## InLaMnS3 in Pnma
ML-TASK results
predicted band gap: 1.91 eV